Values estimated by a neural network (not simulated directly):

## NiTe2(0001)/rhombohedral LaAlO3(10-14) interface
ML-r2SCAN+rVV10 with HSE06 band edges results
remark: this method failed a lab check
electron barrier: 2.32 eV